Estimated by a model fitted to DFT

crystal; space group; case; method; result
bixbyite In2O3; -; W on In's site next to Y on In's site; surrogate HSE06; binding energy (positive if they attract) (W_In(+3) + Y_In(0) → W_In–Y_In(+3)) 0.1 eV
hexagonal La2O3; P-3m1; nearest-neighbor pair of manganese on the lanthanum site and substitutional carbon on the lanthanum sublattice; ML-predicted HSE06; neutral-state association energy 2.95 eV
alpha-quartz SiO2; P3221; C on Si's site next to interstitial vanadium (V, which isn't a vacancy); ML-predicted HSE06; pairing energy (p-type limit, E_F = E_v, energy cost of separating the pair) 0.46 eV
diamond cubic Si; -; first-neighbour pair formed by the C_i defect and an interstitial Cr atom; ML-estimated HSE06; binding energy (positive if they attract) (between neutral defects) 2.21 eV